ML-HSE06 predicts that Sn2ZnBeAs4 (space group I-4) has an estimated VBM–CBM gap of 1.1 eV.
ML-GW (G₀W₀@r2SCAN) predicts that GdGaO3 (space group Pnma) has an estimated VBM–CBM gap of 6.3 eV.
ML-HSE06 gives Be4Lu4NaRb3Se12 (space group Cmcm) an estimated VBM–CBM gap of 2.9 eV.
ML-HSE06+D3 gives Nb17CrSe36 (space group P-6m2) an estimated VBM–CBM gap of 0.0 eV.
ML-HSE06 predicts that Ti4ZrCaO10 (space group P1) has an estimated VBM–CBM gap of 1.5 eV.
ML-HSE06 predicts that Cs4TiCu2BiCl12 (space group C2) has an estimated VBM–CBM gap of 1.9 eV.
ML-HSEsol predicts that Sr3SeO6 (space group R-3) has an estimated VBM–CBM gap of 4.5 eV.
ML-HSE06 gives Mg3Ga2P4 (space group C2/c) an estimated VBM–CBM gap of 1.6 eV.
ML-HSE06 gives HgGdFrO3 (space group Cmcm) an estimated VBM–CBM gap of 3.4 eV.
ML-HSE06 gives Tb3SeI3 (space group C2) (remark: 4f levels left out) an estimated VBM–CBM gap of 0.0 eV.
ML-HSE06+D3 gives KSb (space group Cmcm) an estimated VBM–CBM gap of 0.7 eV.
ML-HSE06 predicts that W13Ga4V5Mn10 (space group P4/mmm) has an estimated VBM–CBM gap of 0.0 eV.
ML-G0W0 with spin-orbit coupling predicts that KSSb (space group Pbca) has an estimated VBM–CBM gap of 2.3 eV.
ML-HSE06 predicts that KSc3Ta2W2O16 (space group P2/c) has an estimated VBM–CBM gap of 4.9 eV.
ML-HSE06 predicts that Co2As2O7 (space group Fd-3m) has an estimated VBM–CBM gap of 2.7 eV.
ML-DD-RSH-CAM with spin-orbit coupling predicts that cubic perovskite PaRbO3 has an estimated VBM–CBM gap of 6.1 eV.
ML-HSE06 gives SnBe3BaN4 (space group I41/a) an estimated VBM–CBM gap of 3.2 eV.
ML-HSE06 predicts that Rh2OsBiZn31O38 (space group Cc) has an estimated VBM–CBM gap of 1.3 eV.
ML-HSE06 gives Al2C2O8 (space group Pbam) an estimated VBM–CBM gap of 5.5 eV.
ML-HSE06 gives hafnium silicon selenide (space group P4/nmm) an estimated VBM–CBM gap of 0.0 eV.
ML-DD-r2SCANH gives TaHoSr2O6 (space group Fm-3m) (remark: 4f levels left out) an estimated VBM–CBM gap of 6.2 eV.
ML-HSE06 gives CsRb3SnSb4Pb3 (space group P3m1) an estimated VBM–CBM gap of 0.7 eV.
ML-HSE06 predicts that NiSi3P4 (space group I-42m) has an estimated VBM–CBM gap of 0.8 eV.
ML-HSE06 predicts that ZnBaSe2 (space group P1) has an estimated VBM–CBM gap of 2.6 eV.